{"compound": "PrSI", "space_group": "Pmmn", "system": "beryllium interstitial (Be_i)", "method": "an ML model of the study of a defect (r2SCAN+rVV10, against HSE06's band edges, with one trapped carrier's self-interaction removed)", "remark": "further charges may be stable", "defect's formation energy in mid-gap, under the growth that favours it [eV]": 0.24}
{"compound": "MgTiIrIn", "space_group": "F-43m", "method": "ML-HSE06", "electronic permittivity": 19.3}
{"compound": "KW2O2Br7", "space_group": "C2/c", "system": "(110) surface, from the bulk band edges", "method": "ML-r2SCAN+U+rVV10", "ionization potential [eV]": 6.54}
{"compound": "GaAs(110) [F-43m] with a BaPd(010) [Cmcm] overlayer", "method": "ML-r2SCAN+rVV10 with HSE06 band edges", "remark": "this method failed a lab check", "electron barrier [eV]": 0.63}
{"compound": "LuBiAl", "space_group": "P-62m", "system": "bismuth vacancy hopping, path: the easiest", "method": "ML-r2SCAN on a learned potential's paths", "migration barrier [eV]": 0.99}
{"compound": "BeIn4P4Te", "space_group": "R3m", "system": "lithium-on-beryllium substitution (LiBe), growth conditions giving the lowest defect formation energy", "method": "ML-r2SCAN+rVV10 with HSE06 band edges", "remark": "further charges may be stable", "formation energy with Fermi level in mid gap [eV]": 0.03}
{"compound": "interface between FeSn and AlGaN2(10-10)", "method": "ML-r2SCAN with HSE06 band edges", "remark": "this method failed a lab check", "electron barrier [eV]": 1.84}
{"compound": "Zn2HfO4", "space_group": "C2/m", "method": "ML-r2SCAN", "energy of formation [eV per atom]": -2.50}
{"compound": "MgZnGe2P4", "space_group": "I-4", "method": "ML-HSEsol", "electronic permittivity": 9.0}
{"compound": "Be26Ni3P12C10N25", "space_group": "Pmn21", "method": "ML-r2SCAN", "remark": "without LO-TO splitting", "top optical phonon [cm⁻¹]": 1421}
{"compound": "66.7HfO2-15.1SiO2-7.5Y2O3-10.8ZrO2 glass (mol%)", "method": "ML-r2SCAN+rVV10", "remark": "a learned potential made the glass", "Young's modulus [GPa]": 131}
{"compound": "Mg2Sn(111) [Fm-3m] with a TaN(100) [Fm-3m] overlayer", "method": "ML-r2SCAN+rVV10 with HSE06 band edges", "remark": "this method failed a lab check", "electron barrier [eV]": -0.02}
{"compound": "glassy Ge33Ni67", "method": "ML-r2SCAN+rVV10", "remark": "a learned potential made the glass", "Young's modulus [GPa]": 105}
{"compound": "Pm-3n W(110) on Pna21 ZnGeN2(010)", "method": "ML-r2SCAN+rVV10 with HSE06 band edges", "remark": "this method failed a lab check", "electron barrier [eV]": 0.99}
{"compound": "(01-1)-oriented C12H12CdCl2N6 surface", "space_group": "P-1", "method": "ML-r2SCAN+rVV10", "surface energy [J/m²]": 0.15}
{"compound": "β-Al0.75In0.5Ga0.75O3/β-AlGaO3 on β-Al0.75Ga1.25O3(−201)", "method": "an ML model of a dielectric-dependent hybrid + spin-orbit coupling", "remark": "this method failed a lab check", "hole barrier from the first layer into the second [eV]": 0.58}
{"compound": "MgY2O4", "space_group": "Fd-3m", "method": "ML-PBE0", "predicted band gap [eV]": 6.27}
{"compound": "TiRuAl", "space_group": "Pnma", "method": "ML-r2SCAN", "predicted band gap [eV]": 0.00}
{"compound": "monolayer ZrS3 on Pt(111)", "method": "ML-r2SCAN+rVV10", "unrelaxed work of separation [J/m²]": 1.41}
{"compound": "monolayer ZrNCl on a Nb(110) electrode", "method": "ML-r2SCAN+rVV10", "unrelaxed work of separation [J/m²]": 0.78}
{"compound": "2L-FeCoTe4", "method": "ML-r2SCAN+rVV10", "remark": "this method failed a lab check", "work of separation [J/m²]": 0.566}
{"compound": "BiMgVO5", "space_group": "P21/c", "system": "zirconium-on-magnesium substitution (Zr_Mg)", "method": "ML-r2SCAN with HSE06 band edges", "remark": "further charges may be stable", "transition level above valence band (0/-1) [eV]": 3.95}
{"compound": "Si0.69Ca0.2Y0.11O0.891N0.569 glass", "method": "ML-r2SCAN+rVV10", "remark": "a learned potential made the glass", "Young's modulus [GPa]": 116}
{"compound": "ScGa3 on c-BN(110)", "method": "ML-r2SCAN with HSE06 band edges", "remark": "this method failed a lab check", "electron barrier [eV]": 2.60}
{"compound": "Sc2TiSn8Bi4Rh", "space_group": "P4/nmm", "method": "ML-r2SCAN", "bulk modulus [GPa]": 63}
{"compound": "interface between TiCu and AlGaN2(0001)", "method": "ML-r2SCAN with HSE06 band edges", "remark": "this method failed a lab check", "electron barrier [eV]": 1.20}
{"compound": "BiO2(100) [C2/c] covered by LiI(100) [Fm-3m]", "method": "ML-r2SCAN+rVV10 with HSE06 band edges", "valence offset (film less substrate) [eV]": 1.11}
{"compound": "(10-13)-oriented K2IrAgH6 surface", "space_group": "P-3m1", "system": "from the bulk band edges", "method": "ML-r2SCAN", "ionization potential [eV]": 4.64}
{"compound": "Si0.28125Ge0.71875/Si0.75Ge0.25 on Si(001)", "method": "ML-HSE06 + spin-orbit coupling", "remark": "this method failed a lab check", "hole barrier from the first layer into the second [eV]": 0.49}
{"compound": "(10-10)-oriented Ti3In2GeN2 surface", "space_group": "P63/mmc", "method": "ML-PBEsol", "work function [eV]": 3.78}
{"compound": "Fm-3m PbTe(100) on P6/mmm YCu5(0001)", "method": "ML-r2SCAN+rVV10", "remark": "this method failed a lab check", "work of separation [J/m²]": 1.60}
{"compound": "interface between MoAl5 and N-terminated diamond(111)", "method": "ML-r2SCAN with HSE06 band edges", "remark": "this method failed a lab check", "electron barrier [eV]": 1.32}